Rough figures, taken from calculations and perturbed at random

crystal & space group & case & theory & remark & result \\
\hline
bixbyite In2O3 & Ia-3 & C on O's site next to W on In's site & approximate HSE06 & C_O–W_In(+6) has rearranged away from the named sites; the host may rearrange around C_O–W_In(+6); C_O–W_In(+6) may not be converged; the host may rearrange around C_O(+4); a level of C_O–W_In may be missing & binding energy of the complex (($\mathrm{C_{O}}$–$\mathrm{W_{In}}$)[6+] from $\mathrm{C_{O}}$[4+] + $\mathrm{W_{In}}$[3+] + e⁻, > 0 is attractive) -2.14 eV \\
rhombohedral LaAlO3 & R-3c & Ca on La's site next to a vacancy of Al & approximate HSE06 & the host may rearrange around Ca_La–v_Al(+1); a lower state of Ca_La–v_Al(+1) may be missing; the host may rearrange around v_Al(+2); a lower state of v_Al(+2) may be missing & binding energy of the complex (($\mathrm{Ca_{La}}$–$\mathrm{Vac_{Al}}$)[+] from $\mathrm{Ca_{La}}$[-] + $\mathrm{Vac_{Al}}$[2+], > 0 is attractive) 1.41 eV \\